cubic Mn2 Ti1 V1 (Fm-3m, no. 225)
functional: ML-r²SCAN
reflectance (dip in reflectance): 47.0 %

cubic Al13 Cs1 (Fm-3c, no. 226)
functional: ML-r²SCAN
reflectance (dip in reflectance): 74.8 %

tetragonal Al2 Co1 Ir2 Mn1 Ti2 (P-4m2, no. 115)
functional: ML-r²SCAN
reflectance (dip in reflectance): 44.4 %

orthorhombic C4 Co1 Ta3 (Cmmm, no. 65)
functional: ML-r²SCAN
reflectance (dip in reflectance): 41.4 %

LaAg4Sc2 (P42/mnm)
functional: ML-r²SCAN
reflectance (dip in reflectance): 45.3 %

tetragonal As2 Rh1 Ru1 V2 (P-4m2, no. 115)
functional: ML-r²SCAN
reflectance (dip in reflectance): 51.2 %

orthorhombic Ba2 Cu1 Sn3 (Fmmm, no. 69)
functional: ML-r²SCAN
reflectance (dip in reflectance): 38.3 %

tetragonal Ca2 In2 Sc1 (P4/mbm, no. 127)
functional: ML-r²SCAN
reflectance (dip in reflectance): 41.1 %

tetragonal F8 Ga1 In2 (P4/mbm, no. 127)
functional: ML-r²SCAN
reflectance (dip in reflectance): 1.5 %

tetragonal Ag1 Pt5 Si1 (P4/mmm, no. 123)
functional: ML-r²SCAN
reflectance (dip in reflectance): 56.0 %

hexagonal Ga2 Mg1 Ni3 (P6/mmm, no. 191)
functional: ML-r²SCAN
reflectance (dip in reflectance): 38.0 %

Zn2Ni3SbO8 (P-3m1)
functional: ML-r2SCAN+U
reflectance (dip in reflectance): 8.9 %

tetragonal Mg3 Sc1 Si2 (P4/mmm, no. 123)
functional: ML-r²SCAN
reflectance (dip in reflectance): 46.4 %

monoclinic Ga2 Hf2 Mn1 (C2/m, no. 12)
functional: ML-r²SCAN
reflectance (dip in reflectance): 43.6 %

tetragonal Al1 Co2 Ir1 (I4/mmm, no. 139)
functional: ML-r²SCAN
reflectance (dip in reflectance): 51.5 %

orthorhombic La1 Mg5 Ni2 (Immm, no. 71)
functional: ML-r²SCAN
reflectance (dip in reflectance): 60.5 %

orthorhombic Ir1 Pd5 V2 (Amm2, no. 38)
functional: ML-r²SCAN
reflectance (dip in reflectance): 62.2 %

tetragonal Sc1 Si1 V1 (P4/nmm, no. 129)
functional: ML-r²SCAN
reflectance (dip in reflectance): 48.0 %

cubic Al1 Mg1 Pt1 Zr1 (F-43m, no. 216)
functional: ML-r²SCAN
reflectance (dip in reflectance): 41.3 %

tetragonal Cu1 Hf1 Ru1 Sc1 (P4mm, no. 99)
functional: ML-r²SCAN
reflectance (dip in reflectance): 39.6 %

trigonal B5 S6 Ta6 (P31m, no. 157)
functional: ML-r²SCAN
reflectance (dip in reflectance): 34.3 %

tetragonal Mo2 N1 Nb1 Zn1 (P4/nmm, no. 129)
functional: ML-r²SCAN
reflectance (dip in reflectance): 52.8 %

CoPdGe2 (P-3m1)
functional: ML-r²SCAN
reflectance (dip in reflectance): 42.3 %

tetragonal Al2 Sb2 Tb1 (P4/nmm, no. 129)
functional: ML-r²SCAN
reflectance (dip in reflectance): 53.8 %